Machine-learning estimates, not calculations

compound	functional	remark	result
thorium mononitride (111) on an iridium oxide (100) substrate	estimated r2SCAN+rVV10	-	work per unit area to separate the interface into two free surfaces 5.56 J m-2
LaCuO$_3$(01$\bar{1}$2) on a Cr$_3$C(011) substrate	estimated r2SCAN+rVV10	-	work per unit area to separate the interface into two free surfaces 6.1 J m-2
hafnium digermanide (010) on a rubidium selenide (110) substrate	estimated r2SCAN+rVV10	this method failed a lab check: work of separation	work per unit area to separate the interface into two free surfaces 0.7 J m-2
Pm-3m LaPb3(111) on Fm-3m CaF2(111)	estimated r2SCAN+rVV10	this method failed a lab check: work of separation	work per unit area to separate the interface into two free surfaces 0.44 J m-2
nickel(111)/Ga-terminated Ti$_2$GaC(0001) stack	estimated r2SCAN+rVV10	this method has passed no lab check, and failed one on pairs that react	reversible work per unit area to separate the interface into two free surfaces 4.27 J m-2
tantalum nitride (10$\bar{1}$0) [P$\bar{6}$m2] on a titanium(10$\bar{1}$0) substrate	estimated r2SCAN+rVV10	-	work per unit area to separate the interface into two free surfaces 4.19 J m-2
Mo$_2$GaC(10$\bar{1}$0) on a copper tantalum sulfide (110) substrate	estimated r2SCAN+rVV10	this method failed a lab check: work of separation	work per unit area to separate the interface into two free surfaces 0.99 J m-2
platinum diarsenide (110) on a barium fluoride (110) substrate	estimated r2SCAN+rVV10	-	work per unit area to separate the interface into two free surfaces 0.47 J m-2
Ru(0001) on MgWO4(−111) (wolframite structure)	estimated r2SCAN+rVV10	this method failed a lab check: a work of adhesion's change between two substrates	reversible work per unit area to separate the interface into two free surfaces 1.28 J m-2
Pm-3m LuMg(110) on P21/c Pd7Se2(10-1)	estimated r2SCAN+rVV10	-	work per unit area to separate the interface into two free surfaces 4.05 J m-2
ScPdSb(110) on a SiC$_2$N$_4$(100) substrate	estimated r2SCAN+rVV10	-	work per unit area to separate the interface into two free surfaces 1.27 J m-2
AlTi$_4$N$_3$(0001) on a gadolinium orthogallate (110) substrate	estimated r2SCAN+rVV10	this method failed a lab check: work of separation	work per unit area to separate the interface into two free surfaces 2.91 J m-2
PrMg(110) on a chromium(110) substrate	estimated r2SCAN+rVV10	-	work per unit area to separate the interface into two free surfaces 2.52 J m-2
PtSb(10$\bar{1}$1) on a nickel(110) substrate	estimated r2SCAN+rVV10	-	work per unit area to separate the interface into two free surfaces 3.07 J m-2
scandium monogermanide (010) on a niobium phosphide (001) substrate	estimated r2SCAN+rVV10	-	work per unit area to separate the interface into two free surfaces 2.94 J m-2
Ta$_2$Te$_3$(20$\bar{1}$) on a magnesium sulfide (100) substrate	estimated r2SCAN+rVV10	this method failed a lab check: work of separation	work per unit area to separate the interface into two free surfaces 0.27 J m-2
copper(100) on an YbHg(100) substrate	estimated r2SCAN+rVV10	-	work per unit area to separate the interface into two free surfaces 2.6 J m-2
magnesium(0001)/Re-terminated rhenium diboride (0001) stack	estimated r2SCAN+rVV10	this method has passed no lab check, and failed one on pairs that react	reversible work per unit area to separate the interface into two free surfaces 2.8 J m-2
Pnma HfSi(001) on I4/mmm Pt2Si(101)	estimated r2SCAN+rVV10	-	work per unit area to separate the interface into two free surfaces 3.42 J m-2
cubic gallium nitride (110) on a silver aluminum telluride (101) substrate	estimated r2SCAN+rVV10	-	work per unit area to separate the interface into two free surfaces 0.86 J m-2
P4/mbm Hf3Ge2(111) on P63/mmc Zn(0001)	estimated r2SCAN+rVV10	-	work per unit area to separate the interface into two free surfaces 2.68 J m-2
Nb$_3$Te(100) on a rhombohedral lanthanum aluminate (01$\bar{1}$2) substrate	estimated r2SCAN+rVV10	this method failed a lab check: work of separation	work per unit area to separate the interface into two free surfaces 2.28 J m-2
cobalt aluminide (110)/yttrium oxyfluoride (0001) stack	estimated r2SCAN+rVV10	this method failed a lab check: a work of adhesion's change between two substrates	reversible work per unit area to separate the interface into two free surfaces 0.38 J m-2
barium tungstate (001) on a CaMg$_2$Bi$_2$(0001) substrate	estimated r2SCAN+rVV10	-	work per unit area to separate the interface into two free surfaces 0.7 J m-2